A fitted model's guesses for materials that may not exist (not calculations)

- TaSi2–3C-SiC(110) interface: ML-r2SCAN meta-GGA interface energy E_int 2.87 J m-2
- ZrH on 6H-SiC(000-1): ML-r2SCAN meta-GGA interface energy E_int 1.02 J m-2
- CaAu5 on CdSe(10-10): ML-r2SCAN meta-GGA interface energy E_int -0.27 J m-2
- VZn3–InAs(001) interface: ML-r2SCAN meta-GGA interface energy E_int 0.81 J m-2
- La5Si3–CdZnTe2(110) interface: ML-r2SCAN meta-GGA interface energy E_int -1.31 J m-2
- ZrPt3 on AlSb(001): ML-r2SCAN meta-GGA interface energy E_int 0.30 J m-2
- RhO2–CdZnTe2(001) interface: ML-r2SCAN meta-GGA interface energy E_int -0.84 J m-2
- ZrGe–AlN(10-10) interface: ML-r2SCAN meta-GGA interface energy E_int 2.08 J m-2
- VPt2–β-Ga2O3(100) interface: ML-r2SCAN meta-GGA interface energy E_int 1.75 J m-2
- Mo2N–diamond(001) interface: ML-r2SCAN meta-GGA interface energy E_int 3.92 J m-2
- ZrIr3–β-Ga2O3(100) interface: ML-r2SCAN meta-GGA interface energy E_int 0.39 J m-2
- ErSi–H-terminated diamond(001) interface: ML-r2SCAN meta-GGA interface energy E_int 1.54 J m-2
- Ni2In3 on CdSe(000-1): ML-r2SCAN meta-GGA interface energy E_int 0.59 J m-2
- Mo2C on SiGe(110): ML-r2SCAN meta-GGA interface energy E_int 1.36 J m-2
- VP–CdTe(001) interface: ML-r2SCAN meta-GGA interface energy E_int 1.38 J m-2
- Cr–AlP(001) interface: ML-r2SCAN meta-GGA interface energy E_int 1.51 J m-2
- Y5Ge3–diamond(001) interface: ML-r2SCAN meta-GGA interface energy E_int 3.54 J m-2
- Sc3Si5–4H-SiC(0001) interface: ML-r2SCAN meta-GGA interface energy E_int 1.32 J m-2
- Ta2Si–Ga2AsP(110) interface: ML-r2SCAN meta-GGA interface energy E_int 1.34 J m-2
- La3Sn7–AlGaSb2(001) interface: ML-r2SCAN meta-GGA interface energy E_int -0.03 J m-2
- HfOs–ZnO(10-10) interface: ML-r2SCAN meta-GGA interface energy E_int -1.11 J m-2
- Yb–Ga2AsP(110) interface: ML-r2SCAN meta-GGA interface energy E_int -2.30 J m-2
- Pd3Sn–AlSb(110) interface: ML-r2SCAN meta-GGA interface energy E_int -0.01 J m-2
- PtSn4 on diamond(111): ML-r2SCAN meta-GGA interface energy E_int 3.59 J m-2